Estimated by a model fitted to DFT

According to ML-HSE, the complex formed by interstitial vanadium and substitutional O in diamond (carbon) has a binding energy (positive if they attract) (O_C(-1) + vanadium_i(0) → O_C–vanadium_i(-1)) of 5.53 eV.